## Eu2PbFeO7 (Imma)
ML-r²SCAN+U results
intraband plasma frequency: 0.9 eV

## La5MnSi3Sn3 (P63/mcm)
ML-DFT (r2SCAN) results
intraband plasma frequency: 1.9 eV

## ordered MnTa1.5Nb0.5 (P-4)
ML-DFT (r2SCAN) results
intraband plasma frequency: 2.5 eV

## Ca6Hf3V4In2AgAu (P4/mmm)
ML-r²SCAN, from the Fermi surface results
directionally averaged Drude plasma energy: 2.4 eV

## TaIr4Ge (Pm-3)
ML-DFT (r2SCAN) results
intraband plasma frequency: 2.9 eV

## Sr3Ag2Sn (Cmmm)
ML-DFT (r2SCAN) results
intraband plasma frequency: 3.5 eV

## La2W19O57 (P-1)
ML-DFT (r2SCAN) results
intraband plasma frequency: 2.3 eV

## Ti3Te7 (P-3)
ML-r²SCAN+rVV10 results
intraband plasma frequency: 2.1 eV

## La6As3Te2Se (C2/m)
ML-r²SCAN+rVV10 results
intraband plasma frequency: 3.4 eV

## Ho3Mg2Al3Zn (Amm2)
ML-DFT (r2SCAN) results
intraband plasma frequency: 2.6 eV

## La4MnGe3 (Pmm2)
ML-DFT (r2SCAN) results
intraband plasma frequency: 1.7 eV

## Ba4Mg8Zn4Ge3P (P2/m)
ML-DFT (r2SCAN) results
intraband plasma frequency: 2.5 eV

## Ba4Mg4AlZn7 (P-62m)
ML-DFT (r2SCAN) results
intraband plasma frequency: 3.1 eV

## Sr2CoRh2 (Immm)
ML-DFT (r2SCAN) results
intraband plasma frequency: 3.4 eV

## Y3Zn3Ga2 (Cmcm)
ML-DFT (r2SCAN) results
intraband plasma frequency: 2.7 eV

## Y8N4S3 (C2/m)
ML-DFT (r2SCAN) results
intraband plasma frequency: 3.0 eV

## BaRh3Pb2 (P6/mmm)
ML-DFT (r2SCAN) results
intraband plasma frequency: 3.7 eV

## PdMn4S8 (F-43m)
ML-DFT (r2SCAN) results
intraband plasma frequency: 2.2 eV

## Gd3Ni19Si10 (I-43d)
ML-DFT (r2SCAN) results
intraband plasma frequency: 1.9 eV

## Cr6CRu2 (P-31m)
ML-DFT (r2SCAN) results
intraband plasma frequency: 2.1 eV

## HoIr2B2 (C2/c)
ML-DFT (r2SCAN) results
intraband plasma frequency: 3.5 eV

## Li2Ti3Ca3 (P63/mcm)
ML-r²SCAN, from the Fermi surface results
directionally averaged Drude plasma energy: 1.7 eV

## TlHf2Cu9 (P63/mmc)
ML-DFT (r2SCAN) results
intraband plasma frequency: 3.4 eV

## PdCu4ZnIn2 (P4/mmm)
ML-DFT (r2SCAN) results
intraband plasma frequency: 7.9 eV

## Ni5CoS4 (C2)
ML-r²SCAN+rVV10 results
intraband plasma frequency: 2.3 eV

## LaPtPd2Sc4 (P-3m1)
ML-DFT (r2SCAN) results
intraband plasma frequency: 3.2 eV

## Fe2RhAl4 (P2/m)
ML-DFT (r2SCAN) results
intraband plasma frequency: 2.6 eV

## Ti2IrLa2 (Cmmm)
ML-DFT (r2SCAN) results
intraband plasma frequency: 2.9 eV

## Sr14Tc3Ni7P15 (I4/mmm)
ML-DFT (r2SCAN) results
intraband plasma frequency: 1.9 eV

## VCrIrAl (F-43m)
ML-DFT (r2SCAN) results
intraband plasma frequency: 3.1 eV

## Sc3Rh4Ga4 (Immm)
ML-DFT (r2SCAN) results
intraband plasma frequency: 3.6 eV

## Y3Ce2Se (Immm)
ML-r²SCAN, from the Fermi surface results
directionally averaged Drude plasma energy: 2.0 eV